ML-r²SCAN, quasi-harmonic to first order gives In4Ag2La3 (space group C2/m) a mean linear thermal expansion at 300 K by r2SCAN of 14.1 10⁻⁶/K. ML-r²SCAN, quasi-harmonic to first order gives SrMoO4 (space group I41/a) a mean linear thermal expansion at 300 K by r2SCAN of 12.0 10⁻⁶/K. ML-DFT-r2SCAN predicts that GaInAg2S4 (space group I-4) has a mean linear thermal expansion at 300 K of 6.0 ppm/K. ML-DFT-r2SCAN predicts that ZnMg31S32 (space group Pm-3m) has a mean linear thermal expansion at 300 K of 14.9 ppm/K. ML-r²SCAN, quasi-harmonic to first order gives CoZrGe2 (space group Cmcm) a mean linear thermal expansion at 300 K by r2SCAN of 10.3 10⁻⁶/K. ML-DFT-r2SCAN gives GeBO3 (space group Cm) a mean linear thermal expansion at 300 K of 7.0 ppm/K. ML-r²SCAN+rVV10 gives Dy2CaTe4 (space group P2/m) a mean linear thermal expansion at 300 K of 11.8 ppm/K. ML-r²SCAN, quasi-harmonic to first order gives Ti4ScS8 (space group R3) a mean linear thermal expansion at 300 K by r2SCAN of 11.1 10⁻⁶/K. ML-DFT-r2SCAN predicts that Mg(BF4)2 (space group C2/m) has a mean linear thermal expansion at 300 K of 23.6 ppm/K. ML-r²SCAN, quasi-harmonic to first order gives NiPd4Au3 (space group I4/mmm) a mean linear thermal expansion at 300 K by r2SCAN of 13.8 10⁻⁶/K. ML-r²SCAN, quasi-harmonic to first order predicts that FeNiLiKF6 (space group F-43m) has a mean linear thermal expansion at 300 K by r2SCAN of 26.3 10⁻⁶/K. ML-DFT-r2SCAN gives Y6NbSi6Ni9 (space group Fm-3m) a mean linear thermal expansion at 300 K of 10.7 ppm/K.